* SrIn2O4(100) grown on Mg(0001): ML-r2SCAN+rVV10 (remark: this method failed a lab check) work of separation 2.45 J/m2
* Fm-3m HfO2(110) on I41/a AgTcO4(001): ML-r2SCAN+rVV10 (remark: this method failed a lab check) work of separation 1.21 J/m2
* KBr(100) grown on Nb3Te4(10-10): ML-r2SCAN+rVV10 (remark: this method failed a lab check) work of separation 0.42 J/m2
* R-3 CaSnF6(01-12) on Cmcm Sr2Ta2O7(010): ML-r2SCAN+rVV10 (remark: this method failed a lab check) work of separation 0.67 J/m2
* Ir3Si(001) grown on RbF(100): ML-r2SCAN+rVV10 (remark: this method failed a lab check) work of separation 0.48 J/m2
* LiGa(111) grown on Te(10-10): ML-r2SCAN+rVV10 (remark: this method failed a lab check) work of separation 1.09 J/m2
* Pnma NaMgF3(101) on Pnma GeS(100), fit 2: ML-r2SCAN+rVV10 (remark: this method failed a lab check) work of separation 0.35 J/m2
* Ti3Al(0001) grown on monoclinic Ga2O3(100): ML-r2SCAN+rVV10 (remark: this method failed a lab check) work of separation 2.34 J/m2
* CaZrO3(001) grown on RbBr(110): ML-r2SCAN+rVV10 (remark: this method failed a lab check) work of separation 0.52 J/m2
* NdPt2(111) grown on In2O3(110): ML-r2SCAN+rVV10 (remark: this method failed a lab check) work of separation 3.19 J/m2
* TiS2(0001) grown on RbHgF3(110): ML-r2SCAN+rVV10 (remark: this method failed a lab check) work of separation 0.31 J/m2
* AuSn(10-11) grown on NbTe4(100): ML-r2SCAN+rVV10 (remark: this method failed a lab check) work of separation 0.79 J/m2
* Pnnm PtGe2(010) on P6/mmm VB2(10-11): ML-r2SCAN+rVV10 (remark: this method failed a lab check) work of separation 2.07 J/m2
* LiZnP(110) grown on Bi2O2Se(103): ML-r2SCAN+rVV10 (remark: this method failed a lab check) work of separation 0.92 J/m2
* TiB2(0001) grown on CaGa4O7(110): ML-r2SCAN+rVV10 (remark: this method failed a lab check) work of separation 3.21 J/m2
* TaNi2(001) grown on BaS(100): ML-r2SCAN+rVV10 (remark: this method failed a lab check) work of separation 1.33 J/m2